As2Se3 (space group P-1, no. 2), Sn replacing As / ML-DD-RSH-CAM (remark: further charges may be stable) / transition level above valence band (0/-1) 0.80 eV
Sr3Ga3SbSi2O14 (space group P321), Mg on Ga's site / ML-r2SCAN with HSE06 band edges (remark: further charges may be stable) / transition level above valence band (0/-1) 1.71 eV